formula; space group; method; ρ(300 K) [μΩ·cm]
In4 La1 Pr6 Sn12 Y1; P-6m2, #187; ML-PBEsol; 43.0
Ag3 Cu3 Pt1 Zr2; Imm2, #44; ML-r2SCAN; 33.2
Cu4 Ge2 In2 Nd3; Immm, #71; ML-PBEsol; 32.9
Nb8MoC9; P-31m; ML-r2SCAN; 57
Co7 Er4 Sb6; Im-3m, #229; ML-r2SCAN; 83
Au4 Ca1 Y3; R-3m, #166; ML-r2SCAN; 32.5
Au1 Mg1 Y1; P-62m, #189; ML-r2SCAN; 42.4
SrGa3Sn; Imm2; ML-r2SCAN; 28.2
Ca1 Pt1 Si1; P-62m, #189; ML-PBEsol + SOC; 35.6
ordered ZrGe0.5Si0.5; P21/m, #11; ML-r2SCAN; 22.0
Fe3Ge; Pm-3m; ML-r2SCAN; 19.9
C2 Mg7 N2 Sc3 Ti6; R-3m, #166; ML-r2SCAN; 41.6
Ag2 Al1; P-3m1, #164; ML-r2SCAN; 4.7
Ni2 Sn4 Zn1; Fmm2, #42; ML-PBEsol + SOC; 19.2
Li1 Na7 Se1; P4/nmm, #129; ML-r2SCAN; 7.1
C3 Fe1 Ge1 Ni8; P1, #1; ML-PBEsol; 77